# Surrogate-model predictions for known or invented materials (not calculations)

Task: estimate the ML-r²SCAN result for Ir5Zn2GaB2 [P4/mbm].
Answer: formation enthalpy with spin-orbit coupling -0.35 eV per atom

Q: What does ML-r²SCAN give for tetragonal MnLiSb [P4/nmm] (at 300 K)?
A: The κ_lat (grain size 100 nm) is 4.01 W/mK.